Values estimated by a neural network for known or invented materials (not simulated directly)

orthorhombic BaMg$_{2}$As in Cmcm
functional: ML-DFT (r2SCAN)
lowest-energy plasmon: 10.4 eV

hexagonal TiTa$_{4}$S$_{8}$ in P6$_{3}$/mmc
functional: ML-DFT (r2SCAN)
lowest-energy plasmon: 22.3 eV

Mg4ZrAg in P4/mmm
functional: ML-DFT (r2SCAN)
lowest-energy plasmon: 11.8 eV

NaTi7Ga7Cu14Te30 in Imm2
functional: ML-r2SCAN+rVV10
lowest-energy plasmon: 16.5 eV

trigonal ZrAl$_{5}$CrAg$_{10}$ in P3m1
functional: ML-DFT (r2SCAN)
lowest-energy plasmon: 11.0 eV

Y2Pd6Ni in R-3
functional: ML-DFT (r2SCAN)
lowest-energy plasmon: 9.0 eV

tetragonal Nd$_{7}$SmTi$_{32}$ in P4/mbm
functional: ML-DFT (r2SCAN)
lowest-energy plasmon: 11.4 eV

orthorhombic La$_{2}$Mg$_{4}$NiAg in Amm2
functional: ML-DFT (r2SCAN)
lowest-energy plasmon: 10.9 eV

orthorhombic ZrMnSc$_{2}$ in Cmcm
functional: ML-DFT (r2SCAN)
lowest-energy plasmon: 13.2 eV

tetragonal V$_{3}$Si$_{2}$W$_{2}$ in I4/mmm
functional: ML-DFT (r2SCAN)
lowest-energy plasmon: 22.2 eV

orthorhombic GdPdGa$_{2}$ in Amm2
functional: ML-DFT (r2SCAN)
lowest-energy plasmon: 13.8 eV

orthorhombic ScPd$_{6}$Ca$_{5}$ in Cmmm
functional: ML-DFT (r2SCAN)
lowest-energy plasmon: 9.9 eV

orthorhombic Y$_{3}$Zr$_{9}$Al$_{4}$Ga$_{8}$ in Pmma
functional: ML-DFT (r2SCAN)
lowest-energy plasmon: 15.6 eV

monoclinic NbGa$_{8}$Ag$_{2}$RuAu$_{2}$ in C2/m
functional: ML-DFT (r2SCAN)
lowest-energy plasmon: 14.1 eV

InGa5N4 in Cmc21
functional: ML-DFT (r2SCAN)
lowest-energy plasmon: 10.3 eV

La2Ni4Zn5 in Fmmm
functional: ML-DFT (r2SCAN)
lowest-energy plasmon: 12.5 eV

tetragonal Ba$_{2}$Pd$_{3}$MgSn$_{4}$ in P$\bar{4}$m2
functional: ML-DFT (r2SCAN)
lowest-energy plasmon: 11.5 eV

Y8Te3S4 in C2/m
functional: ML-DFT (r2SCAN)
lowest-energy plasmon: 16.1 eV

tetragonal Ni$_{9}$GaSb$_{2}$ in P4/mmm
functional: ML-DFT (r2SCAN)
lowest-energy plasmon: 17.6 eV

hexagonal HfZr$_{5}$O$_{4}$ in P6$_{3}$/mcm
functional: ML-DFT (r2SCAN)
lowest-energy plasmon: 13.6 eV

monoclinic La$_{4}$AgSe$_{2}$S in P2/m
functional: ML-r2SCAN+rVV10
lowest-energy plasmon: 11.5 eV

orthorhombic La$_{3}$Sc$_{8}$Zn$_{4}$SbAu in Amm2
functional: ML-DFT (r2SCAN)
lowest-energy plasmon: 12.7 eV

Sc4Co3Ir in P4/mmm
functional: ML-DFT (r2SCAN)
lowest-energy plasmon: 13.3 eV

tetragonal TiMo$_{2}$Ga$_{2}$ in P4/mbm
functional: ML-DFT (r2SCAN)
lowest-energy plasmon: 19.6 eV

orthorhombic YSr$_{6}$Ga in Amm2
functional: ML-DFT (r2SCAN)
lowest-energy plasmon: 7.6 eV

trigonal Ag$_{2}$ZnGa$_{6}$ in P$\bar{3}$m1
functional: ML-DFT (r2SCAN)
lowest-energy plasmon: 12.8 eV

cubic Zr$_{4}$Co$_{7}$Si$_{6}$ in Im$\bar{3}$m
functional: ML-DFT (r2SCAN)
lowest-energy plasmon: 19.6 eV

tetragonal Ba$_{2}$Au$_{3}$Al$_{4}$Si in P$\bar{4}$m2
functional: ML-DFT (r2SCAN)
lowest-energy plasmon: 11.7 eV

tetragonal Lu$_{2}$HfO$_{2}$ in I4/mmm
functional: ML-DFT (r2SCAN)
lowest-energy plasmon: 8.3 eV

orthorhombic Zr$_{19}$AlGa$_{2}$Mo$_{2}$ in Imm2
functional: ML-DFT (r2SCAN)
lowest-energy plasmon: 16.8 eV

tetragonal Ti$_{8}$Cu$_{3}$Ru in P4/mmm
functional: ML-DFT (r2SCAN)
lowest-energy plasmon: 14.5 eV

Mg3Pt2IrTl3 in P-62m
functional: ML-DFT (r2SCAN)
lowest-energy plasmon: 12.4 eV